Estimates from a network trained on simulations for known or invented materials (not calculations):

| Compound | Symmetry | Case | Theory | Remark | Result |
|---|---|---|---|---|---|
| Y2BiO2 (103) [I4/mmm] on top of 6H SiC (10-10) | - | - | ML-r²SCAN+rVV10 | this method failed a lab check | work per unit area to separate the interface into two free surfaces 2.25 J/m² |
| amorphous Si0.66B0.34O1.471N0.239 | - | - | ML-r²SCAN with HSE06's shift | a learned potential made the glass; this method failed a lab check | estimated optical gap E_opt from Tauc extrapolation 6.07 eV |
| RbK2AlAs2 | Ibam | - | ML-r²SCAN+rVV10 | - | hole effective mass m_h* 1.40 m_0 |
| I-4 ZnAl2Se4(100) on Pc Ag2ZnSiO4(010) | - | - | ML-r²SCAN+rVV10 | this method failed a lab check | work per unit area to separate the interface into two free surfaces 0.55 J/m² |
| Tb2Hf2O7 | Fd-3m | (100) surface | ML-DFT (r2SCAN) | - | surface energy per unit area 1.67 J/m² |
| Na6O(AsO4)Cl | F-43m | - | ML-hybrid DFT (HSE06) | - | estimated band-gap energy 3.71 eV |
| amorphous 87ZrO2·9.6Al2O3·3.4Sc2O3 | - | - | ML-r²SCAN with HSE06's shift | a learned potential made the glass; this method failed a lab check | estimated optical gap E_opt from Tauc extrapolation 5.19 eV |
| RbNbMo2Si6N12 | R32 | - | ML-DFT (r2SCAN) | - | isotopically pure average lattice thermal conductivity at room temperature (r2SCAN, BTE) 67 W/mK |
| RbLuO2 (10-14) [R-3m]/Ag3PSe4 (010) [Pmn21] | - | - | ML-r²SCAN+rVV10 with HSE06 band edges | - | barrier height for holes going from RbLuO2 to Ag3PSe4 -0.41 eV |
| ScCu on Ge(110) | - | - | ML-DFT (r2SCAN) | - | interfacial energy per unit area (γ_int) -1.14 J/m² |
| Ge (110) with a WNi4 overlayer | - | - | ML-r²SCAN with HSE06 band edges | this method failed a lab check | Φ_Bn 0.58 eV |
| YAu2Ga | Pnma | neutral Ga vacancy, Ga-rich | ML-DFT (r2SCAN) | - | E_f 1.25 eV |
| La2O3 (110) [Ia-3] contacted by Mo5Si3 (110) [I4/mcm] | - | - | ML-r²SCAN+rVV10 with HSE06 band edges | this method failed a lab check | Φ_Bn 1.35 eV |
| LaLuO3/Ba0.5Sr0.5Zr0.75Sn0.25O3 on BaSnO3(001) | - | - | an ML model of a dielectric-dependent hybrid+SOC | this method failed a lab check | barrier height for electrons going from LaLuO3 to Ba0.5Sr0.5Zr0.75Sn0.25O3 -1.51 eV |
| rhodium containing dissolved molybdenum at 700 kelvin | - | - | ML-DFT (r2SCAN) | - | Gibbs free energy of grain boundary segregation -0.16 eV |
| C11H15N3O3 | P21 | C-on-H antisite defect | ML-r²SCAN with HSE06 band edges | further charges may be stable | charge-state transition level (1+/0) referenced to the VBM 1.62 eV |